Surrogate-model predictions

* YOF(0001)/LuNbO4(22-1) interface: estimated r2SCAN+rVV10 work of separation 1.35 J/m^2
* Ti(10-10)/CoGa3(100) interface: estimated r2SCAN+rVV10 work of separation 3.88 J/m^2
* CuInSe2(110)/ferroelectric orthorhombic HfO2(110) interface: estimated r2SCAN+rVV10 work of separation 0.81 J/m^2
* Im-3m Li(110) on P42/mnm RuO2(110): estimated r2SCAN+rVV10 work of separation 3.47 J/m^2
* Pr(0001)/SnO2(110) interface: estimated r2SCAN+rVV10 (remark: this method failed a lab check: work of separation) work of separation 3.3 J/m^2
* LaSb(100)/Mo3B2(110) interface: estimated r2SCAN+rVV10 work of separation 2.27 J/m^2
* Fm-3m NbC(100) on P213 RhSi(110): estimated r2SCAN+rVV10 work of separation 2.42 J/m^2
* Al(110)/trigonal SiO2(10-11) interface: estimated r2SCAN+rVV10 (remark: this method failed a lab check: work of separation) work of separation 2.15 J/m^2
* AlB2(10-11)/Ag(111) interface: estimated r2SCAN+rVV10 work of separation 1.78 J/m^2
* LaZn5(11-21)/V2B3(010) interface: estimated r2SCAN+rVV10 work of separation 3.48 J/m^2
* InP(110)/Rb2Te(111) interface: estimated r2SCAN+rVV10 work of separation 0.23 J/m^2
* TaN(10-10) [P-6m2]/As(0001) interface: estimated r2SCAN+rVV10 work of separation 0.46 J/m^2
* SrPd2(111)/SrV2O6(001) interface: estimated r2SCAN+rVV10 (remark: this method failed a lab check: work of separation) work of separation 1.27 J/m^2
* VN(100)/V(111) interface: estimated r2SCAN+rVV10 work of separation 3.89 J/m^2
* Sc5Si3(0001)/Fe(111) interface: estimated r2SCAN+rVV10 work of separation 3.65 J/m^2
* NiB(010)/Cu2ZnGeTe4(100) interface: estimated r2SCAN+rVV10 (remark: this method failed a lab check: work of separation) work of separation 1.25 J/m^2
* Im-3m V(110) on P63/mmc SrIn2P2(10-10): estimated r2SCAN+rVV10 (remark: this method failed a lab check: work of separation) work of separation 2.03 J/m^2
* PdGa(100)/ZrIr3(100) interface: estimated r2SCAN+rVV10 work of separation 3.79 J/m^2
* Ti3AlN(110)/AuI(001) interface: estimated r2SCAN+rVV10 (remark: this method failed a lab check: work of separation) work of separation 2.05 J/m^2
* Sr2PdO3(001)/AlP(111)A interface: estimated r2SCAN+rVV10 work of separation 1.6 J/m^2
* LaOS(111)/BaBr2(001) interface: estimated r2SCAN+rVV10 work of separation 0.54 J/m^2
* CsPbF3(110)/ScVO4(101) interface: estimated r2SCAN+rVV10 work of separation 0.73 J/m^2
* P21/m MoTe2(001) on I4/mcm Hf2Ge(211): estimated r2SCAN+rVV10 work of separation 1.18 J/m^2
* CuPd(110)–Sn-terminated CaSnO3(010) (orthorhombic perovskite structure) interface: estimated r2SCAN+rVV10 (remark: this method failed a lab check: a work of adhesion's change between two substrates) work of separation 1.74 J/m^2